MoNiRh2 (I4/mmm)
functional: ML-DFT (r2SCAN)
reflectance (450 nm): 69.5 %

KLa4AlTiTa4O20 (No. 2)
functional: ML-r2SCAN shifted to the HSE06 gap
direct absorption at 589 nm: 0.0 per μm

Ni5Ga2N (I4/mmm)
functional: ML-DFT (r2SCAN)
interband ε2 (5 eV): 10.2

Na10CaSn12 (I-43m)
functional: ML-DFT (r2SCAN)
hole Frohlich coupling: 0.79

Mn2Rh3Ge (No. 164)
functional: ML-DFT (r2SCAN)
mean field temperature: 494 K

ZnBeTe2 (No. 8)
functional: ML-DFT (r2SCAN)
largest shear d: 3.10 pC/N

MgO (Fm-3m), Mn on Mg's site, in the growth that favours it most
functional: ML-r2SCAN with HSE06 band edges
remark: further charges may be stable
formation energy with Fermi level at valence band top (charge +2): -4.83 eV

KLaCuSe3 (No. 63)
functional: ML-r2SCAN+rVV10
magnetisation: 0.029 T

NaAgPS3 (No. 12)
functional: ML-r2SCAN+rVV10 shifted to the HSE06 gap
estimated onset above band gap: 0.397 eV

NbIr(100) (P4/mmm)/Ru(0001) (P6_3/mmc) interface
functional: ML-r2SCAN+rVV10
contact potential: -0.70 eV

BaPdPtO6 (No. 149), calculated at 300 K
functional: ML-DFT (r2SCAN)
median lifetime (heat carriers): 9.7 ps

K2DyCl5 (No. 62), calculated at 300 K
functional: ML-r2SCAN+rVV10
lattice thermal conductivity: 0.72 W/(m K)